Surrogate-model predictions

compound, symmetry, case, theory, remark, result
monoclinic ZrO2, P21/c, Be on Zr's site next to Sn on Zr's site, surrogate HSE06, -, binding energy (positive if they attract) (Be_Zr(+1) + Sn_Zr(0) → Be_Zr–Sn_Zr(+1)) 0.42 eV
HZO, "Pc, #7", "iodine at the oxygen position paired with silicon at the zirconium position, modeled as an ordered alloy", ML-estimated HSE06, shallow levels aren't counted, transition level above valence band (+5/+3) 0.67 eV
rutile germania, -, "lanthanum interstitial migration, q=+3", ML-r2SCAN, -, migration barrier 2.09 eV
zinc telluride, -, "diffusion of zinc-site zirconium via zinc vacancies, q=0", ML-r2SCAN, -, migration barrier 1.46 eV
cubic zinc sulphide, -, arsenic at the zinc position paired with sodium at the zinc position, surrogate HSE06, shallow levels aren't counted, transition level below conduction band (-1/-2) 0.71 eV
sapphire (aluminum oxide), -, germanium at the aluminum position paired with an interstitial copper atom, surrogate HSE06, -, binding energy (positive if they attract) (Ge_Al(-1) + Cu_i(-1) → Ge_Al–Cu_i(-2)) 1.55 eV
2H-WS2, P63/mmc, P on S's site next to a vacancy of W, surrogate HSE06, -, binding energy (positive if they attract) (P_S(0) + v_W(0) → P_S–v_W(0)) 1.4 eV
α-quartz SiO2, P3221, Fe on Si's site next to P on Si's site, ML-estimated HSE06, shallow levels aren't counted, transition level above valence band (0/-2) 6.72 eV
hafnia, "Pca2_1, #29", lithium at the hafnium position paired with an interstitial hydrogen atom, ML-estimated HSE06, shallow levels aren't counted, transition level above valence band (-2/-4) 4.81 eV
2H-molybdenum disulphide, "P6_3/mmc, #194", oxygen at the sulfur position paired with an interstitial chlorine atom, estimated HSE06, -, binding energy (positive if they attract) (Fermi level at mid-gap) 0.62 eV
beta-silicon nitride, -, niobium at the silicon position paired with an interstitial oxygen atom, ML-HSE06, shallow levels aren't counted, transition level above valence band (+1/-1) 1.6 eV
C, Fd-3m, Si on C's site next to interstitial C, ML-HSE06, -, binding energy (positive if they attract) (Si_C(0) + C_i(0) → Si_C–C_i(0)) 1.21 eV